Rough figures, taken from calculations and perturbed at random.

The short answer is that the approximate r2SCAN+rVV10 with HSE06 band edges band offset CBM(MoTeSe) − CBM(WSeTe) for monolayer MoTeSe stacked on monolayer WSeTe is -0.38 eV.
For S migration by the interstitial mechanism in LaAlO3 (R-3c, rhombohedral, charge +2), the migration energy along [1 2 -1] expected from approximate HSE06 hybrid DFT is 1.5 eV.
The value we adopt for the approximate HSE06 with spin–orbit coupling band offset CBM(Ge) − CBM(Si$_{0.46875}$Ge$_{0.5}$Sn$_{0.03125}$) of Si0.46875Ge0.5Sn0.03125/Ge on Ge(110) is about 0.24 eV.
As for β-AlIn0.25Ga0.75O3/β-Al0.75Ga1.25O3 on β-Al1.25Ga0.75O3(001), the band offset CBM(β-Al$_{0.75}$Ga$_{1.25}$O$_3$) − CBM(β-AlIn$_{0.25}$Ga$_{0.75}$O$_3$) with approximate dielectric-dependent hybrid with spin–orbit coupling comes out at about 0.34 eV.
Approximate HSE06 hybrid DFT predicts the E$_c$ − ε(3+/1+) for Si on Ga's site next to a vacancy of O in β-Ga2O3 (C2/m) (remark: Si_Ga–v_O(+3) has rearranged away from the named sites) to be 1.3 eV.
Evaluating the upper bound on the 3D migration barrier for diffusion of the $\mathrm{Pd_{Ta}}$-$\mathrm{V_{Ta}}$ complex in tantalum(III) nitride (P-6m2, WC-type) with approximate r2SCAN meta-GGA gives 4.37 eV.
Turning to $\mathrm{Mo_{i}}$ diffusion in tungsten(IV) sulfide (P6$_3$/mmc, bulk 2H, neutral) (remark: r2SCAN's barrier changed by -0.24 eV from the smaller supercell to the larger, so it may not be converged in the cell's size; In r2SCAN, at the lowest form or the saddle, the supercell's whole layers have slid past each other by 0.3 Å, which one atom in a real crystal can't cause, so the real barrier may differ), the approximate r2SCAN meta-GGA (0 0 1) in-plane migration barrier amounts to about 0.5 eV.
